ML estimates for real and hypothetical materials (not simulated directly).

When Ga₂₄Ge₅O₄₆(HfO₂) [P2/m, no. 10] is calculated with ML-r2SCANh, the predicted Eg^SOC is 3.94 eV. When rhombohedral MoS₂(0001) covered by hexagonal K₃Sb(0001) is calculated with ML-r2SCAN+rVV10 with HSE06 band edges, the barrier height for electrons going from MoS₂ to K₃Sb is 0.33 eV.